Surrogate-model predictions for possibly hypothetical materials.

Crystal	Symmetry	Functional	low-frequency dielectric constant
Nb2Co2AlSb	I-42d	ML-r2SCAN meta-GGA	34.4
aluminum titanium oxide (Al2TiO5)	P2/m, #10	ML-r2SCAN meta-GGA	17.9